Approximate values: calculated results with some random noise added.

With exchange and correlation described by approximate r2SCAN meta-GGA, the binding energy (positive if they attract) (Sr_La(-1) + Sr_La(-1) → Sr_La–Sr_La(-2)) for Sr_La-Sr_La in rhombohedral AlLaO3 (R-3c) is about 0.11 eV.
In the approximate r2SCAN meta-GGA description of V_Al-Si_Al in theta-Al2O3 (remark: the host may rearrange around Si_Al–v_Al(+1)), the binding energy (positive if they attract) (Si_Al(+1) + v_Al(0) → Si_Al–v_Al(+1)) is 0.16 eV.
System: NbIr3(111) [Pm-3m]/PtS(112) [P4_2/mmc] (remark: this method failed a lab check: a barrier's change between two metals on one substrate); functional: approximate r2SCAN+rVV10 with HSE06 band edges; electron barrier: about 0.9 eV.
The approximate r2SCAN meta-GGA prediction for the segregation energy at the deepest site of Re in the Rh matrix (T = 500 K) is 0.11 eV.
Entry for V_Ta-mediated Mn_Ta diffusion in bcc Ta: approximate r2SCAN meta-GGA vacancy formation energy = 2.95 eV.
The approximate r2SCAN meta-GGA functional places the energy relative to the main interface site (in place of Si, in the interior of Si0.25Ge0.75) for Sb_Ge or Sb_Si at the Ge/Si0.25Ge0.75(001) heterointerface (1.59×10¹⁴ per cm²) (remark: the alloy is an ordered stand-in) at about 0.0 eV.
Using approximate HSE06 hybrid DFT, we find that the metastable transition level below conduction band (+2/+1) for O on P's site next to interstitial H in zinc-blende InP (F-43m) is 0.10 eV.
The short answer is that the approximate r2SCAN meta-GGA unrelaxed work of separation for the Ta3Ga/amorphous HfO2 interface (remark: a learned potential made the glass) is 2.19 J/m².
